Values estimated by a neural network for possibly hypothetical materials.

When magnesium fluoride in #62 is calculated with ML-r²SCAN, the predicted band-gap energy is 7.7 eV.